Values estimated by a neural network for known or invented materials (not calculations).

At the ML-r2SCAN+rVV10 level, Na2Sn(SH)6 (R-3, no. 148) shows a predicted energy gap of 2.46 eV.

At the ML-r²SCAN level, Tm3Mg6Co3SnP4O27 (C2/c, no. 15) (remark: without LO-TO splitting) shows a top zone-centre optical mode of 1042 cm^-1.